Properties predicted by machine learning for real and hypothetical materials:

According to ML-DFT-r2SCAN, Ge₂₉Si₉In₂₁Se₄₁ glass (remark: a learned potential made the glass) has a static dielectric constant of 22.9.

At the ML model of a dielectric-dependent hybrid+SOC level, Ba0.5Pb0.5Sn0.5Ti0.5O3/Ca0.5Pb0.5Sn0.5Ti0.5O3 on Ba0.5Pb0.5Hf0.25Sn0.75O3(001) (remark: this method failed a lab check) shows a valence-band offset (first layer minus the second layer) of -0.54 eV.

According to ML-DFT-r2SCAN, amorphous Si37Sr34Al21Y8 oxide (remark: a learned potential made the glass) has a formation energy per atom (ΔEf) of -3.21 eV per atom.

At the ML-r2SCAN+rVV10 level, Hf₄Cd₆Se₃S₁₃ in No. 5 (remark: without LO-TO splitting) shows a highest-frequency Γ mode without LO–TO splitting of 394 1/cm.

At the ML-r2SCAN+rVV10 with HSE06 band edges level, the ML gallium telluride/iridium oxide (110) interface (remark: this method failed a lab check) shows an electron barrier height of 1.35 eV.

At the ML-HSE06+SOC level, the interface of In₀.₃₇₅Al₀.₃₇₅Ga₀.₂₅As₀.₆₈₇₅P₀.₃₁₂₅ with Al₀.₇₅Ga₀.₂₅As on a (001) GaAs substrate (remark: this method failed a lab check) shows a conduction-band offset (second layer minus the first layer) of 0.06 eV.

At the ML-DFT-r2SCAN level, Ta2Ag7SnPd4 in Immm shows a formation energy of -0.07 eV per atom.

At the ML-DFT-r2SCAN level, a (120) slab of KVO₃ (potassium vanadium trioxide) in No. 57 shows an E_vac − E_VBM of 7.20 eV.